Estimated by a model fitted to DFT

Formula & Symmetry & Case & Method & Remark & Result \\
\hline
monoclinic HfO2 & P21/c & nearest-neighbor pair of a vacant hafnium site and a phosphorus atom occupying an oxygen site & ML-estimated HSE06 & - & defect-pair binding energy for P_O(+3) + v_Hf(0) → P_O–v_Hf(+3) 8.68 eV \\
bulk 2H-WS2 & - & nearest-neighbor pair of titanium at a tungsten site and lithium on the tungsten site & estimated HSE06 & - & association energy for Li_W(-1) + Ti_W(-1) → Li_W–Ti_W(-2) 0.32 eV \\
α-quartz SiO2 & - & complex of a Nb_Si substitution and a V_Si vacancy & ML-HSE06 & - & energy gain upon Nb_Si(0) + v_Si(-3) → Nb_Si–v_Si(-3) 3.96 eV \\
wurtzite AlN & P63mc & O replacing a N atom next to Zr at an Al site & estimated HSE06 & shallow levels aren't counted & +1/0 charge-state transition energy above the VBM 4.26 eV \\